Estimates, from a fitted model

Columns: ML-estimated highest phonon frequency [wavenumbers]; ML-estimated room-temperature thermal conductivity [W/(m K)]; ML-estimated Debye temperature [K]
LiFeSi: 451 7.2 470
Cs0.69Rb0.31PbBr3: 146 0.244 110
Ba3P4Ga7As5: 347 1.99 290
F: 1108 2.33 160
ZnY2SrO5: 675 2.33 460
Cu2Ba2SiO6: 892 2.23 350
SeI6: 220 0.60 99
LaTi10CuSi2Sn6: 374 4.48 370
Hf0.21Zr0.79SiO4: 1019 9.6 680
BaTe0.87Se0.13 (P4/nmm): 122 2.60 170
monoclinic MoSn2O5 (P2_1/c): 868 3.01 270
VSn3O4F3: 841 1.54 250
Cr1.98Te1.5Se1.5: 270 1.91 220
CsFe7Si9: 480 4.43 530
WRb2Se3: 302 1.09 130
Ti0.03Ru0.97CoSb: 260 15.5 320